Calculated results with some random noise added

alpha-quartz GeO2 [P3121], phosphorus at a germanium site paired with silicon replacing a germanium atom / approximate HSE06 (remark: P_Ge–Si_Ge(-1) has rearranged away from the named sites; the host may rearrange around P_Ge–Si_Ge(-1)) / ε(+1/-1) referenced to the valence band edge 5.68 eV
β-Ga2O3 [C2/m], Cl at a site normally held by O adjacent to a single Li atom replacing Ga / approximate HSE06 / binding energy (positive if they attract) (Cl_O(+1) + Li_Ga(0) → Cl_O–Li_Ga(+1)) 1.16 eV
InGaZnO4 [P2/m], Li_Zn-Zn_Ga complex, an ordered alloy / approximate HSE06 / binding energy of the neutral pair -0.82 eV
anatase TiO2, F_O-F_O pair / approximate HSE06 / neutral binding energy 0.03 eV
w-AlN, Hf on Al's site next to interstitial H / approximate HSE06 / energy lowering upon pairing, Hf_Al(0) + H_i(-1) → Hf_Al–H_i(-1) 0.59 eV
litharge-type SnO, H_int with charge +1 / approximate r2SCAN / migration barrier (within the (0 0 1) plane) 0.49 eV
monoclinic HfO2, nearest-neighbor pair of titanium in place of one hafnium atom and aluminum replacing a hafnium atom / approximate HSE06 / binding energy associated with Al_Hf(-1) + Ti_Hf(-2) → Al_Hf–Ti_Hf(-3) -0.34 eV
zircon-type HfSiO4, nearest-neighbor pair of P on the Si site and N in place of one O atom / approximate HSE06 / transition level below conduction band (+2/+1) 6.19 eV
tetragonal ZrO2, vacancy-assisted La on Zr sites (with V_Zr) with charge -5 / approximate r2SCAN (remark: r2SCAN's barrier changed by -3.96 eV from the smaller supercell to the larger, so it may not be converged in the cell's size; With this defect the whole of the smaller supercell can distort from the tetragonal structure, and fall in r2SCAN by 1.0 eV; The lowest form's or the saddle's largest moves, in the smaller cell and then in HSE06, add up to over 0.8 Å, so HSE06's value is less sure) / migration barrier (in all three dimensions) 3.1 eV
α-Al2O3, interstitial Cu in charge state +2, unpaired electrons: 1 / approximate r2SCAN / activation energy for migration (in all three dimensions) 2.39 eV
HfZrO4 [Pc], nearest-neighbor pair of yttrium replacing a hafnium atom and tantalum on the hafnium site, an ordered alloy / approximate HSE06 / binding energy evaluated at mid-gap 0.29 eV
2H-WSe2 [P63/mmc], Cl-on-Se substitution paired with one O atom in place of a host Se atom at nearest-neighbour distance / approximate HSE06 / binding energy (attraction positive) for Cl_Se(+1) + O_Se(0) → Cl_Se–O_Se(+1) -0.08 eV